Machine-learning estimates, not calculations

Q: What does surrogate r2SCAN+rVV10 give for trigonal Sc₂C (0001)/TiO₂ (110) (P4₂/mnm) (remark: this method failed a lab check: work of separation)?
A: The work of separation is 3.48 J/m².

Task: estimate the surrogate r2SCAN+rVV10 result for β-Ag₂MoO₄ (110)/tetragonal MgF₂ (110).
Answer: work of separation 0.62 J/m²

Task: estimate the surrogate r2SCAN+rVV10 result for a film of Ba (110) on molybdenum disilicide-structured MoSi₂ (001) (remark: this method has passed no lab check, and failed one on pairs that react).
Answer: work of separation 2.17 J/m²

Q: What does surrogate r2SCAN+rVV10 give for perovskite LaLuO₃ (100)/rock-salt LiF (100)?
A: The work of separation is 0.63 J/m².

Q: What does surrogate r2SCAN+rVV10 give for C2/m CuAl(10-1) on Pnma BaH2(001) (remark: this method failed a lab check: work of separation)?
A: The work of separation is 1.2 J/m².

Task: estimate the surrogate r2SCAN+rVV10 result for a film of Zn (0001) on MnP-structured PtSi (111) (remark: this method has passed no lab check, and failed one on pairs that react).
Answer: work of separation 1.78 J/m²

Q: What does surrogate r2SCAN+rVV10 give for cubic LaSn₃ (111)/cubic Ge (111) (remark: this method failed a lab check: work of separation)?
A: The work of separation is 1.79 J/m².

Q: What does surrogate r2SCAN+rVV10 give for trigonal SiTe₂ (01-11)/rhombohedral HgIn (01-12)?
A: The work of separation is 0.57 J/m².

Task: estimate the surrogate r2SCAN+rVV10 result for hexagonal Si₃N₄ (10-10)/rhombohedral Ba₃As₂O₈ (0001).
Answer: work of separation 1.77 J/m²

Task: estimate the surrogate r2SCAN+rVV10 result for cubic RuSi (100)/hexagonal GaN (10-10).
Answer: work of separation 2.11 J/m²

Task: estimate the surrogate r2SCAN+rVV10 result for ZrSi2-type HfGe₂ (010)/C15 YRh₂ (111).
Answer: work of separation 3.34 J/m²

Q: What does surrogate r2SCAN+rVV10 give for TiAl(101) on TiAl-ended Ti3AlC(001) (antiperovskite structure) (remark: this method has passed no lab check, and failed one on pairs that react)?
A: The work of separation is 3.11 J/m².

Q: What does surrogate r2SCAN+rVV10 give for tetragonal FePt (001)/monoclinic Ta₆S (001)?
A: The work of separation is 4.84 J/m².

Task: estimate the surrogate r2SCAN+rVV10 result for bcc Ta (100)/orthorhombic FeB (110).
Answer: work of separation 4.91 J/m²

Task: estimate the surrogate r2SCAN+rVV10 result for cubic LaTe (100)/chalcopyrite CuInTe₂ (001) (remark: this method failed a lab check: work of separation).
Answer: work of separation 1.22 J/m²

Q: What does surrogate r2SCAN+rVV10 give for CsCl-type LiTl (110)/hexagonal CdS (11-20) (remark: this method failed a lab check: work of separation)?
A: The work of separation is 0.87 J/m².